bilayer of CuCa6N6H4S2 by ML-r2SCAN+rVV10 (remark: this method failed a lab check) → work of separation 0.43 J/m²
bilayer of NaNH3Br by ML-r2SCAN+rVV10 (remark: this method failed a lab check) → work of separation 0.31 J/m²
bilayer of Li2WS4 by ML-r2SCAN+rVV10 (remark: this method failed a lab check) → work of separation 0.18 J/m²
bilayer of GeAs2 by ML-r2SCAN+rVV10 (remark: this method failed a lab check) → work of separation 0.32 J/m²
bilayer of RhTeCl by ML-r2SCAN+rVV10 (remark: this method failed a lab check) → work of separation 0.29 J/m²
bilayer of AgBiP2S6 by ML-r2SCAN+rVV10 (remark: this method failed a lab check) → work of separation 0.27 J/m²
bilayer of GeAsSe by ML-r2SCAN+rVV10 (remark: this method failed a lab check) → work of separation 0.27 J/m²
bilayer of Ni2In2S5 by ML-r2SCAN+rVV10 (remark: this method failed a lab check) → work of separation 0.40 J/m²